Surrogate-model predictions

Crystal, Symmetry, Case, Theory, Remark, Result
m-HfO2, -, lithium-on-hafnium substitution complexed with a missing hafnium atom, surrogate hybrid DFT (HSE06), shallow levels aren't counted, transition level above valence band (-4/-5) 2.56 eV
SiC, P6_3mc, "diffusion of silicon-site strontium via silicon vacancies, 4H, q=0", ML-DFT (r2SCAN), -, migration barrier 4.73 eV
AlN, P63mc, "Ti migration by the interstitial mechanism, wurtzite, charge +4", surrogate hybrid DFT (HSE06), -, migration barrier 2.04 eV